Estimates, from a fitted model

ML-estimated static dielectric constant
Br0.04Bi0.96F5 is 6.8
Be0.3Mg0.7O (Fm-3m) is 10
Er2HIn3S8 is 17
B3Cu4GdO10 is 9
Cu3LaNb3O12 is 41
Ge3O9SnSr is 9
K2Sn0.75Pt0.25Br4 is 9
LiMg0.93Zn0.07PO4 is 7.2
CsLuNb2O7 is 35
CaGeO5Si is 13
O3PSm is 12
YbP3H6S6 is 6.9
BaFe2MnO6 is 18
Ba0.9Ca0.1ZrS3 is 70
MgO8V2 (No. 2) is 6.2
Ba3O15Sb4Sr2 is 17
Sr2Y0.9Ho0.1SbO6 is 16
Sr2MgSi1.98Ge0.02O7 is 8
Ca4O15P4Sr is 10
Sr5As2.85Nb1.15O15 is 12
Ba2Nb4O15Sr3 is 56
Ge3O9SrZr is 10
CuS6V2 (No. 162) is 20
Ba2NdS6Ta is 37